compound & theory & remark & conduction band offset ΔE$_c$ (positive if lower in the first layer) [eV] \\
\hline
Ge$_{1-x}$Sn$_x$ (x = 0.09375)/Si$_{0.34375}$Ge$_{0.625}$Sn$_{0.03125}$ interface, (001) orientation, at the in-plane lattice constant of Si & ML-HSE06+SOC & this method failed a lab check & -0.08 \\